Output of a DFT surrogate for known or invented materials.

Q: What does ML-DFT (r2SCAN) give for lanthanum oxyfluoride(001) surface [P4/nmm]?
A: The energy of filled surface states above the top of the valence band is 0.243 eV.